ML estimates for possibly hypothetical materials:

When Mo4VO8 (P1) is calculated with ML-r²SCAN+U, the density of states effective mass for electrons is 11.5 mₑ. When SrZr11Al2C4N4 (P-1) is calculated with ML-r²SCAN+rVV10, the magnetic moment per atom is 0.000 μB/atom. When Sr5Al4Ga2Co12Si8 (P6/mmm) is calculated with ML-DFT (r2SCAN), the density is 5.40 g cm⁻³. We ran ML-r²SCAN shifted to the HSE06 gap on LaTa2Si2BiO12 (P312) and found that its refractive index for 589 nm light polarised normal to the c axis is 2.05. When (NH4)2PtCl6 (Fm-3m) is calculated with ML-r²SCAN+rVV10 shifted to the HSE06 gap, the refractive index at a wavelength of 589 nm is 2.02. When Ba2Ca(BO3)2 (R-3m) is calculated with ML-DFT (r2SCAN), the cV(298 K) is 0.447 J g⁻¹ K⁻¹. When Sr2SmSbO6 (P2_1/c) is calculated with ML-DFT (r2SCAN), the IR intensity of the most intense mode is 965 km/mol. We ran ML-hybrid DFT (HSE06) on Cs21Na16Eu3Al7GaBi16 (P2_1) and found that its predicted band gap in the presence of spin-orbit coupling is 0.77 eV. When Nd2ThAs3 (Immm) is calculated with ML-r²SCAN+rVV10, the elastic stiffness C13 is 54 GPa. When silicon on the arsenic site in BAs (boron arsenide) (F-43m) (growth conditions giving the lowest defect formation energy) is calculated with ML-r²SCAN with HSE06 band edges (remark: further charges may be stable), the energy of formation for net charge -1 with the electron chemical potential at the VBM is 1.38 eV. We ran ML-r²SCAN+rVV10 shifted to the HSE06 gap on Fr2PuBr4Cl2 (C2/m) and found that its direct-transition absorption coefficient α(589 nm) is 0.0 per μm. When K4Ag6Te9S6 (P-1) is calculated with ML-r²SCAN, of the electrons alone, at long wavelengths, the linear birefringence is 0.738. When the hydrogen interstitial in Ge(TeO3)2 (P2_1/c) is calculated with ML-r²SCAN with HSE06 band edges (remark: further charges may be stable), the transition level ε(-/0) measured down from the CBM is 1.33 eV. We ran ML-r²SCAN+rVV10 on Y3Bi3ScSe8 (R-3m) and found that its cohesive energy is 4.54 eV per atom. When Sc6Ga2N (R3) is calculated with ML-DFT (r2SCAN), the total DOS at the Fermi energy is 0.68 per eV per atom. When NaPa3Ag2Pd3O12 (P-1) (at 300 K) is calculated with ML-DFT (r2SCAN), the heat-capacity-weighted anharmonic phonon linewidth as a percentage of frequency is 4.13.